# Approximate values from a learned model for materials that may not exist (not first-principles results)

Calculations on amorphous Al77Hf23 oxynitride with 17% N with ML-r2SCAN+rVV10 (remark: a learned potential made the glass) yield a Young's modulus of 166 GPa. Calculations on Ga83P17 metallic glass with ML-r²SCAN (remark: a learned potential made the glass; the modulus is about 15% above a fully relaxed glass's) yield a Young's modulus of 79 GPa. Calculations on amorphous Fe78Ca10P12 with ML-r²SCAN (remark: a learned potential made the glass; the modulus is about 15% above a fully relaxed glass's) yield a Young's modulus of 106 GPa. Calculations on amorphous Ba40Sn36Nb24 oxide with ML-r2SCAN+rVV10 (remark: a learned potential made the glass) yield a Young's modulus of 64 GPa. Calculations on amorphous Ni72W14Ti14 with ML-r²SCAN (remark: a learned potential made the glass; the modulus is about 15% above a fully relaxed glass's) yield a Young's modulus of 143 GPa. With ML-r2SCAN+rVV10, we obtain for a-Se48Ge30Sb13Si9 (remark: a learned potential made the glass) a Young's modulus of 25.3 GPa. Calculations on Ca84B9Mo7 metallic glass with ML-r²SCAN (remark: a learned potential made the glass; the modulus is about 15% above a fully relaxed glass's) yield a Young's modulus of 18.8 GPa. Calculations on a-La0.67Lu0.33O0.85N0.44 with ML-r2SCAN+rVV10 (remark: a learned potential made the glass) yield a Young's modulus of 77 GPa.